Compound & Symmetry & Method & Vibrational free energy at 600 K [meV per atom] \\
\hline
As2 Eu1 Mg2 & P$\bar{3}$m1, #164 & ML-r2SCAN+rVV10 & -155 \\
Co6 Fe3 Ga1 O18 Sc2 & Cm, #8 & ML-r2SCAN+U & -13 \\
C2 Li6 Mn1 O6 P2 & P3, #143 & ML-r2SCAN+rVV10 & -2 \\
Mg6 Nb1 O8 & Fm$\bar{3}$m, #225 & ML-r2SCAN meta-GGA & -24 \\
SrSi2 & I41/amd & ML-r2SCAN meta-GGA & -134 \\
Zn2CeWO6 & Cmc21 & ML-r2SCAN+U & -72 \\
Bi3 Cu2 & Immm, #71 & ML-r2SCAN+rVV10 & -267 \\
Br2 O5 Pb3 Sc2 & I4/mmm, #139 & ML-r2SCAN+U+rVV10 & -131 \\
Rb2Li14Zr3O14 & Immm & ML-r2SCAN meta-GGA & -28 \\
Gd1 In3 O6 & P2/c, #13 & ML-r2SCAN meta-GGA & -69 \\
As1 Sc3 Se3 & I4$_1$32, #214 & ML-r2SCAN+rVV10 & -150 \\
Th4Fe4Si7 & I4/mmm & ML-r2SCAN meta-GGA & -125 \\
As1 Gd1 O1 Zn1 & R$\bar{3}$m, #166 & ML-r2SCAN meta-GGA & -139 \\
Am1 Br4 Cl6 Y8 & C2/m, #12 & ML-r2SCAN+rVV10 & -184 \\
Ba2 Ge1 Mg1 N2 P16 Si12 & Imm2, #44 & ML-r2SCAN meta-GGA & -67 \\
Ga5 O12 Y3 & P2$_1$2$_1$2$_1$, #19 & ML-r2SCAN meta-GGA & -38 \\
N1 Na1 O3 & Pnma, #62 & ML-r2SCAN meta-GGA & -32 \\
Nb4AlN3 & P63/mmc & ML-r2SCAN meta-GGA & -51 \\
Ba1 Cu2 Te2 & I4/mmm, #139 & ML-r2SCAN meta-GGA & -254 \\
Ca3CuIrO6 & R-3c & ML-r2SCAN meta-GGA & -71 \\
S3 Sb4 Te3 & P2$_1$/m, #11 & ML-r2SCAN+rVV10 & -216 \\
Ca3MgPtO6 & R-3c & ML-r2SCAN meta-GGA & -52 \\
Bi2 Ce6 F9 N3 Se3 & P$\bar{1}$, #2 & ML-r2SCAN meta-GGA & -139 \\
Be1 Br2 Cl14 Zn7 & P4mm, #99 & ML-r2SCAN+rVV10 & -168 \\
K3 Se2 V1 & R$\bar{3}$c, #167 & ML-r2SCAN+rVV10 & -211 \\
K4UO2(IO4)2 & P42/nmc & ML-r2SCAN meta-GGA & -109 \\
Cd3 Ge2 Li4 S10 Zn1 & P1, #1 & ML-r2SCAN meta-GGA & -121 \\
Br3 K5 O2 & P4/mmm, #123 & ML-r2SCAN+rVV10 & -201 \\
Al1 Cu2 O3 Se1 Tl1 & P1, #1 & ML-r2SCAN meta-GGA & -120 \\
Ca1 Nb1 O3 & P4$_2$/nmc, #137 & ML-r2SCAN meta-GGA & -57 \\
Al1 Mg1 Nd3 Se7 & P6$_3$, #173 & ML-r2SCAN+rVV10 & -177 \\
Cd1 Hg2 Mg1 P12 Sc2 Sn6 & I$\bar{4}$, #82 & ML-r2SCAN meta-GGA & -148 \\